formula  space group  case  method  remark  result
Si in the Ni matrix (T = 800 K)  -  -  ML-r²SCAN  -  free energy of grain boundary segregation -0.39 eV
film of NiO(100) on KGdS₂(101̄4) (R3̄m), fit 3  -  -  ML-r²SCAN+rVV10 with HSE06 band edges  4f levels left out  valence band step from the substrate to the film -0.05 eV
tetragonal Mn₂Pd₇Sn₃  I4/mmm, tetragonal  (101) face  ML-r²SCAN  -  specific surface energy 1.24 J/m²
monoclinic Zn₄O(AsO₄)₂  P2₁/c, monoclinic  N-on-O substitution  ML-HSE06  further charges may be stable  (1+/0) charge transition level above the VBM 0.83 eV